Output of a DFT surrogate (not first-principles results).

Crystal & Space group & System & Theory & Energy required to interchange two atoms on nearby lattice sites [eV] \\
\hline
BeGeAs2 & I-42d & paired Ge-on-Be and Be-on-Ge antisites, charge: 0 & ML-r2SCAN & 1.11 \\
Mg3HfO5 & Pmn21 & paired Mg-on-Hf and Hf-on-Mg antisites, charge: 0 & ML-r2SCAN & 0.56 \\
VW & Fd-3m & paired V-on-W and W-on-V antisites, charge: 0 & ML-r2SCAN & -0.03 \\
Al5Ag4Pd3Ru4Pt2 & P1 & paired Ru-on-Pd and Pd-on-Ru antisites, charge: 0 & ML-r2SCAN & -0.10 \\
CuPtO3 & Pmma & Cu and Pt on each other's sites, charge: 0 & ML-r2SCAN+rVV10 & 1.27 \\
zirconium disilicide & Fd-3m & paired Si-on-Zr and Zr-on-Si antisites, charge: 0 & ML-r2SCAN & 3.80 \\
germanium monosulfide & R-3m & paired Ge-on-S and S-on-Ge antisites, charge: 0 & ML-r2SCAN+rVV10 & 2.07 \\
V3Ag & Pm-3n & Ag and V on each other's sites, charge: 0 & ML-r2SCAN & 0.42 \\